Neural-network predictions for real and hypothetical materials (not simulated directly)

Crystal  Space group  Functional  Remark  Highest-frequency Γ mode without LO–TO splitting [cm-1]
Cs3Ca3SiAsO9  C2  ML-r2SCAN  without LO-TO splitting  884